Surrogate-model predictions

Compound  Functional  Remark  Result
V(110) coating on RhSi(110)  estimated r2SCAN+rVV10  this method has passed no lab check, and failed one on pairs that react  work of interfacial separation per unit area 4.34 J/m^2
Rb<sub>2</sub>TeCl<sub>6</sub>(110) deposited on ZnSe(110)  estimated r2SCAN+rVV10  -  interface separation energy 0.22 J/m^2